Estimates, from a fitted model

# ML-estimated band gap E_g [eV]; ML-estimated highest zone-centre phonon frequency [cm⁻¹]; ML-estimated melting point [K]
Co0.4Mg0.6O: 3.36, 545, 2100
Sr2Sn0.02Ge0.98S4: 3.05, 423, 1500
As3Cs4InS7: 2.47, 421, 870
Ag2S2SiTe: 1.99, 542, 950
SnGe2.92Si0.08Te4: 0.54, 172, 780
O16Sb2Se4Sr3: 4.06, 852, 1300
SrSnN2 (space group P21/c): 1.79, 643, 1700
F0.5I5.5TeTl2 (space group P21/c, #14): 1.48, 218, 610